# ML estimates (not simulated directly)

When Sc2Pt12P7 (space group P-6) is calculated with ML-r²SCAN, the phonon-limited resistivity at 300 K is 157 μΩ cm. When a film of RhAl on amorphous Al2O3, with 4.5 interfacial O atoms per nm² is calculated with ML-r²SCAN (remark: a learned potential made the glass), the unrelaxed work of separation is 3.21 J/m². When the (010) facet of Fe3In7Li7O36Si9 (space group C2/c, No. 15) is calculated with ML-r²SCAN, the ionization energy is 4.99 eV. We ran ML-r²SCAN+U on PtVO4 (space group Cm) (at 300 K) and found that its isotopically pure lattice thermal conductivity is 22.2 W/(m K). We ran ML-r²SCAN on Ge2Ni2Zn (space group Pmmn, No. 59) and found that its energy of formation is -0.21 eV/atom. When PbHf0.75Ti0.25O3/CaZr0.5Ge0.5O3 on Sr0.5Pb0.5SnO3(001) is calculated with an ML model of a dielectric-dependent hybrid + SOC (remark: this method failed a lab check), the electron barrier from the first layer into the second is 1.65 eV. We ran ML-RPBE on the (110) facet of Cr4CuGdS8 (space group F-43m, No. 216) and found that its adsorption energy of S by RPBE is -0.23 eV. When the (010) facet of MoO7P2 (space group P2_1/c, No. 14) (from the bulk band edges) is calculated with ML-r²SCAN+U, the ionization energy is 7.70 eV. When InSe(0001) [P6_3/mmc] covered by TiO2(112) [I4_1/amd] is calculated with ML-r²SCAN+rVV10 with HSE06 band edges, the valence offset (film less substrate) is -2.93 eV. We ran ML-r²SCAN+rVV10 with HSE06 band edges on monolayer ZrSe2 on In(101) (remark: this method failed a lab check) and found that its electron barrier is 0.21 eV. We ran ML-r²SCAN on Cd9GeIn14Se32 (space group C2/m, No. 12) and found that its energy of formation is -0.67 eV/atom. We ran ML-r²SCAN on CrMg2N4Sr (space group I-42m, No. 121) and found that its predicted band gap is 1.67 eV. When the (111) facet of Au2SnZr (space group P4/mmm, No. 123) is calculated with an ML model of the study of adsorption in HSE06 (starting from r²SCAN's structures), the adsorption energy of O by HSE06 is -0.88 eV. We ran ML-r²SCAN+rVV10 on amorphous Ca-doped Y2O3 (23 cation % Ca) (remark: a learned potential made the glass) and found that its density is 4.60 g/cm³. We ran ML-r²SCAN+rVV10 on Fm-3m BaSe(100) on F-43m HoNiSb(110) (remark: this method failed a lab check) and found that its work of separation is 0.87 J/m². When monolayer SnS2 on RuAl(110) is calculated with ML-r²SCAN+rVV10 with HSE06 band edges (remark: this method failed a lab check), the electron barrier is 0.77 eV.